amorphous Fe65Y31Si4 / ML-DFT (r2SCAN) (remark: a learned potential made the glass; the modulus is about 15% above a fully relaxed glass's) / Young's modulus (Y): 73 GPa
Cl6GaIn2Np (R3, no. 146), (01-12) surface plane / ML-r2SCAN+rVV10 / specific surface energy: 0.20 J/m2
amorphous Ge24Ga26S33P17 / ML-r2SCAN with HSE06's shift (remark: a learned potential made the glass; this method failed a lab check) / predicted Tauc band gap: 1.21 eV
Cs2F4O2Ru (C2/m, no. 12) / ML-DFT (r2SCAN) / εs: 6.41
Al2CrO5 (Cmc21) / ML-r2SCAN+U and HSE06 / electronic dielectric constant: 3.75
In0.125Al0.125Ga0.75As0.4375Sb0.5625/InAs interface, strained to GaAs (001) / ML-HSE06 + spin-orbit coupling (remark: this method failed a lab check) / conduction-band edge of InAs above that of In0.125Al0.125Ga0.75As0.4375Sb0.5625: -0.77 eV
GaIr2Y2 (Immm, no. 71), (121) surface plane / ML-DFT (r2SCAN) / WF: 3.49 eV
cubic Si (110) with a cubic TmMg (111) overlayer, lattice match 3 / ML-r2SCAN+rVV10 (remark: this method failed a lab check) / work of separation per unit area: 3.07 J/m2
YAuGeS3 (Cmcm) / ML-DFT (r2SCAN) / E_form: -1.03 eV per atom
amorphous Si0.5Hf0.31Al0.19O0.67N0.82 / ML-DFT (r2SCAN) (remark: a learned potential made the glass) / εs: 12.1
Ga3La2Rh4Sc (P-4m2, no. 115) / ML-DFT (r2SCAN) / ħω_p: 3.15 eV
amorphous Ba53Ta38S9 / ML-r2SCAN with HSE06's shift (remark: a learned potential made the glass; this method failed a lab check) / predicted Tauc band gap: 2.10 eV
Au5BiO5 (C2/m, no. 12) / ML-DFT (r2SCAN) / ħω_p: 2.26 eV
monoclinic NbSe3 (001) with a cubic Fe3O4 (100) overlayer / ML-r2SCAN+rVV10 (remark: this method failed a lab check) / work of separation per unit area: 0.85 J/m2
KSb (P21/c, no. 14), oxygen substitutional on antimony (O_Sb) / ML-hybrid DFT (HSE06) (remark: further charges may be stable) / acceptor level (0/-) above Ev: 0.64 eV
amorphous Ta2O5–TeO2–B2O3 (27.8 mol% Ta2O5, 49.6 mol% TeO2, 22.6 mol% B2O3) / ML-r2SCAN+rVV10 (remark: a learned potential made the glass) / Young's modulus (Y): 62 GPa
AlLa2O6Rh (P21/c, no. 14), (001) surface plane / ML-DFT (r2SCAN) / specific surface energy: 1.65 J/m2
Ca(111) on Li2O(110) (antifluorite structure) / ML-r2SCAN+rVV10 (remark: this method failed a lab check) / interface separation energy: 0.90 J/m2
amorphous Si56Mg44 oxynitride with 40% N / an ML model of a learned potential / dens.: 2.79 g/cm³
tetragonal CuAu (101) with a cubic GaP (100) overlayer / ML-r2SCAN+rVV10 (remark: this method failed a lab check) / work of separation per unit area: 2.00 J/m2
Ti5NbIn2 (I4/mmm) / ML-DFT (r2SCAN) / ħω_p: 2.53 eV
Sc2TiZn (Fm-3m, no. 225) / ML-r2SCAN, from the Fermi surface / average plasma frequency ωp: 2.17 eV
Bi4CdO9 (P422, no. 89) / ML-hybrid DFT (HSE06) / predicted energy band gap: 2.26 eV
Fe5Ga4Tc (Pmmm, no. 47) / ML-DFT (r2SCAN) / bulk modulus B0: 144 GPa
amorphous In0.7Sc0.3O1.5 on 4H-SiC / ML-r2SCAN with hybrid band edges (remark: a learned potential made the glass; this method failed a lab check) / conduction-edge offset (barrier for electrons): -1.79 eV
Al6Fe6Pd5Pt2Zr6 (P-62m, no. 189) / ML-DFT (r2SCAN) / E_form: -0.60 eV per atom
Ti4Mo3Zn (Pmmm) / ML-DFT (r2SCAN) / αV/3 at 300 K: 8.0 ×10⁻⁶ K⁻¹
hexagonal WS2 (0001) with a cubic ZnS (100) overlayer / ML-r2SCAN+rVV10 (remark: this method failed a lab check) / work of separation per unit area: 0.36 J/m2
ZnFe3OP3 (P1) / ML-G0W0 with spin-orbit coupling / predicted energy band gap: 0.38 eV
Au8S16Sc7Y (Pm, no. 6), antisite scandium on the sulfur sublattice (Sc_S), growth conditions giving the lowest defect formation energy / ML-r2SCAN with HSE06 band edges (remark: further charges may be stable) / energy of defect formation with the Fermi level at the gap centre: 4.86 eV
BaPtSO6 (P312) / ML-hybrid DFT (HSE06) / predicted energy band gap: 3.82 eV
Al2BiInS6 (P21/m, no. 11), nickel substitutional on aluminum (Ni_Al), growth conditions giving the lowest defect formation energy / ML-r2SCAN with HSE06 band edges (remark: further charges may be stable) / energy of defect formation with the Fermi level at the gap centre: 0.57 eV